# Learned estimates of DFT results for known or invented materials (not first-principles results)

GaV (space group Cmcm, #63) / ML-r²SCAN / ε<sub>2</sub>^inter(1 eV): 26.7